Learned estimates of DFT results for materials that may not exist

According to ML-r²SCAN+rVV10, germanium selenide (Fm-3m, #225) has a mean linear thermal expansion at 300 K of 21.7 ppm/K. At the ML-hybrid DFT (HSE06) level, CaAl2GeO6 (C2, #5) shows an electronic permittivity of 3.01. At the ML-DFT (r2SCAN) level, the dilute limit of Cu doping in iridium (Fm-3m, #225) shows a heat of solution from its element of 0.48 eV. At the ML-DFT (r2SCAN) level, BaZn2Au2N4 (P4/m, #83) shows a predicted band gap of 0.42 eV. According to ML-r²SCAN+rVV10, non-crystalline Ge0.6Ca0.28Sc0.12O1.66 (remark: a learned potential made the glass) has a density of 4.00 g/cm³. At the ML-DFT (r2SCAN) level, TmAlO3 (Pnma, #62) (remark: without LO-TO splitting) shows a highest zone-center phonon frequency of 730 cm-1. At the ML-DFT (r2SCAN) level, a dilute Sr solute in Re (P63/mmc) shows a heat of solution from its element of 5.72 eV. According to ML-DFT (r2SCAN), HgIn2O4 (Fd-3m, #227) (remark: without LO-TO splitting) has a highest zone-center phonon frequency of 597 cm-1. According to ML-DFT (r2SCAN), Ni2CdNpO4 (P2/m, #10) has a formation energy of -1.76 eV/atom. According to an ML model of a dielectric-dependent hybrid with spin–orbit coupling, the β-Ga0.75Al1.25O3/β-In0.25Al0.75GaO3 heterojunction, (−201) orientation, at the in-plane lattice constant of β-Al1.5In0.5O3 (remark: this method failed a lab check) has a hole barrier from the first layer into the second of -0.33 eV. According to ML-DFT (r2SCAN), Zr3WOs3 (Pmc21, #26) has a predicted band gap of 0.00 eV. According to ML-DFT (r2SCAN), the Sr–Ni exchange defect in Sr3Ni (Pnma, #62) (charge: 0) has an energy to exchange two nearby atoms of 2.47 eV. At the ML-DFT (r2SCAN) level, Cu2MoO3 (P1, #1) (remark: without LO-TO splitting) shows a highest zone-center phonon frequency of 753 cm-1. At the ML-r²SCAN+rVV10 with HSE06 band edges level, P-3m1 MgBe2N2(10-11) on Pm-3m SrTiO3(100) shows a valence offset (film less substrate) of 1.89 eV. At the ML-HSE06 with spin–orbit coupling level, the AlP0.5As0.5/AlP0.6875As0.3125 heterojunction, (001) orientation, at the in-plane lattice constant of In0.625Ga0.375P (remark: this method failed a lab check) shows an electron barrier from the first layer into the second of -0.07 eV. According to ML-r²SCAN+rVV10, non-crystalline Ge0.51Al0.3Y0.19O1.75 (remark: a learned potential made the glass) has a Young's modulus of 95 GPa. According to ML-DFT (r2SCAN), Lu2W4Al3Si3 (Cmcm) has a predicted band gap of 0.00 eV. At the ML-r²SCAN+rVV10 level, Fm-3m Au(111) on Pm-3m MgPd(110) (remark: this method failed a lab check) shows a work of separation of 2.56 J/m². At the ML-DFT (r2SCAN) level, a (001)-oriented surface of ThSn2N (P4/nmm, #129) shows a surface energy of 0.49 J/m2. At the ML-DFT (r2SCAN) level, amorphous K72Pd21Ge7 oxide (remark: a learned potential made the glass) shows a static dielectric constant of 9.9. At the ML-DFT (r2SCAN) level, Dy2Be3Si5 (P4/mnc, #128) (remark: 4f levels left out) shows a predicted band gap of 0.00 eV. At the ML-r²SCAN+rVV10 level, non-crystalline Zn0.42Si0.42B0.16O1.5 (remark: a learned potential made the glass) shows a Young's modulus of 64 GPa. According to ML-r²SCAN+rVV10, ordered Tl2Cd0.125Hg0.875S4 (P3c1, #158) (at 300 K) has an isotopically pure lattice thermal conductivity of 0.50 W/(m K). According to ML-DFT (r2SCAN), Te-doped Al at 900 K has a free energy of segregation to grain boundaries of -1.07 eV.